Properties predicted by machine learning for possibly hypothetical materials (not simulated directly).

Calculations on monoclinic CaBa2PO6 [C2/m] with ML-r²SCAN yield an enthalpy of formation of -2.88 eV per atom.
With ML-r²SCAN, we obtain for monoclinic Co2LaB2 [C2/c] a plasma frequency ω_p of 2.52 eV.